Estimates for ideal, clean interfaces

compound & method & remark & W$_{sep}$ [J m-2] \\
\hline
cubic K$_{2}$Se(111) on top of tetragonal ThOS(001) & ML-r2SCAN+rVV10 & - & 0.23 \\
Pm-3m NdCd(111) on Pm-3m TbMg(100) & ML-r2SCAN+rVV10 & - & 1.94 \\
cubic Cu$_{3}$Au(100) on top of NaCl-type ThSe(100) & ML-r2SCAN+rVV10 & - & 1.85 \\
cubic Laves phase YPt$_{2}$(111) on top of cubic HoTl(111) & ML-r2SCAN+rVV10 & - & 3.55 \\
I4/mmm ZrAl3(001) on Immm K2PtS2(011) & ML-r2SCAN+rVV10 & this method failed a lab check: work of separation & 0.39 \\
tetragonal MnIr(110) on top of antifluorite Na$_{2}$Te(110) & ML-r2SCAN+rVV10 & this method failed a lab check: work of separation & 1.23 \\
Fm-3m HfN(100) on Ibam Ba2ZnSb2(010) & ML-r2SCAN+rVV10 & this method failed a lab check: work of separation & 0.9 \\
hexagonal VB$_{2}$(10-11) on top of trigonal IrGe$_{4}$(0001) & ML-r2SCAN+rVV10 & - & 2.34 \\
orthorhombic MoP$_{2}$(021) on top of hexagonal Ti$_{2}$GaC(10-10) & ML-r2SCAN+rVV10 & - & 1.94 \\
tetragonal Zr$_{3}$Te(100) on top of hexagonal K$_{3}$As(10-11) & ML-r2SCAN+rVV10 & this method failed a lab check: work of separation & 1.18 \\
bcc Li(110) on top of cubic Sr$_{3}$SnO(100) & ML-r2SCAN+rVV10 & - & 1.18 \\
Immm V3B4(001) on Fm-3m ScSb(100) & ML-r2SCAN+rVV10 & - & 3.58 \\